Predictions of a model fitted to DFT for materials that may not exist

Within ML-r2SCAN+rVV10 with HSE06 band edges, a Ti dopant on a Cd site (Ti_Cd) in CdRbH3 [Pnma, no. 62] (in the growth regime where the defect forms most readily) (remark: further charges may be stable) is found to have a formation energy with Fermi level in mid gap of 1.54 eV.